Estimated by a model fitted to DFT

ZnTe, substitutional Si on the Zn sublattice diffusing with a Zn vacancy with charge -2, zinc-blende by surrogate r2SCAN → migration barrier 1.64 eV
SiC [F-43m], Ni(C) diffusing via V(C), q = +1, 3C by ML-r2SCAN → kinetic barrier to long-range diffusion 4.83 eV